Surrogate-model predictions

With estimated r²SCAN+rVV10, we obtain for Ce(111) on Al-ended LiAlO2(101) (γ-LiAlO2 structure) (remark: this method failed a lab check: a work of adhesion's change between two substrates) a reversible work per unit area to separate the interface into two free surfaces of 2.13 J/m². Calculations on NaCl(100) covered by LuS(100) with estimated r²SCAN+rVV10 (remark: this method failed a lab check: work of separation) yield a work per unit area to separate the interface into two free surfaces of 0.93 J/m². Calculations on Ge(100) covered by W2B(001) with estimated r²SCAN+rVV10 (remark: this method failed a lab check: work of separation) yield a work per unit area to separate the interface into two free surfaces of 3.75 J/m². With estimated r²SCAN+rVV10, we obtain for MgCl2(0001) covered by CrB(111) (remark: this method failed a lab check: work of separation) a work per unit area to separate the interface into two free surfaces of 0.24 J/m². With estimated r²SCAN+rVV10, we obtain for P4/mmm NbRu(101) on Fm-3m LaMg3(111) a work per unit area to separate the interface into two free surfaces of 2.91 J/m². With estimated r²SCAN+rVV10, we obtain for P63/mcm Hf5Si3(10-10) on Fm-3m ThN(111) a work per unit area to separate the interface into two free surfaces of 2.93 J/m². With estimated r²SCAN+rVV10, we obtain for P63/mmc Os(0001) on Pm-3m TiRu(110) a work per unit area to separate the interface into two free surfaces of 5.53 J/m². Calculations on BaHI(001) covered by ScVO4(101) with estimated r²SCAN+rVV10 yield a work per unit area to separate the interface into two free surfaces of 0.3 J/m².